Estimates, from a fitted model

For each compound: ML-estimated enthalpy of formation from the elements [eV atom⁻¹]; ML-estimated melting point [kelvins]; ML-estimated thermal conductivity [W/(m K)]; ML-estimated volume per atom [Å^3]; ML-estimated bulk modulus [GPa]
Ca₃Br₃N -1.99 1283 1.9 25.5 38.8
Rb₃S₂ (rubidium sulfide) -1.15 967 0.9 34.7 19.3
Dy₂Sn₆Ru₃ intermetallic -0.49 1586 7.2 20.9 106
Ge₂Rh₃ (Cmc2₁) -0.53 1563 6.4 14.21 195
IrWO₄ (iridium tungsten oxide) -1.56 1676 8 11.15 262
N₃Si₂ -1.15 2278 80 10.28 260
Li₆PbO₅ (lithium lead oxide) -1.86 1336 3.7 9.62 80
Ga₂Os intermetallic -0.25 1671 7.7 14.21 197
RePH₄O₄ -1.31 620 2.2 10.64 23.7
Sr(OH)2·H2O -1.67 804 2.8 9.52 38.2
O4SnZr -2.90 2331 12 11.81 199
Er₃Sc₂O₇ (erbium scandium oxide) -3.93 2378 3.4 12.78 170
C₆Ce -0.13 2244 28 10.66 139
RuO -0.73 1683 37 10.70 251
Ni₃WO₆ (nickel tungsten oxide) -1.65 1932 5.2 10.25 180
Li₅YSe₁₂ (lithium yttrium selenide) -0.90 896 1.1 22.2 35.5
Ca(AsBr₆)Br -0.98 505 0.9 33.5 12.3
RbGaO₂ (rubidium gallium oxide) -2.14 1670 4.2 16.41 74
Ti₃Li₂Al₆ intermetallic -0.36 1451 29 15.86 89
MgP (magnesium phosphide) -0.68 1467 3.6 19.67 62
Sc₁₁Pt₄ intermetallic -0.81 1665 2.1 21.0 88
AsOF3 (Cmcm) -1.97 355 2.2 14.08 15.3
Ba₂F₃Cl -3.92 1364 2.5 20.9 51
Cu2S3 -0.20 892 11 17.37 70